# Neural-network predictions

1L-WSe2 supported on 1T-TaSe2 by ML-r2SCAN+rVV10 → unrelaxed work of separation W_sep 0.3 J m⁻²
Y3Lu7AlNi2Ag2 [P21/c] by ML-r²SCAN → electron-phonon resistivity at 300 K 141 uOhm cm
amorphous Hf28Ge21As10Sn41 by ML-r2SCAN with HSE06's shift (remark: a learned potential made the glass; this method failed a lab check) → predicted Tauc gap 1.4 eV
Mg2CdTeSe2 [Cmc21], vacancy-mediated magnesium self-diffusion, ion charge: 2, path: the easiest by ML-r2SCAN+rVV10 on a learned potential's paths → migration barrier Em 0.7 eV